1. La2PdCu3Si4 (P-4m2, #115): ML-r2SCAN transverse sound velocity 3.1 km/s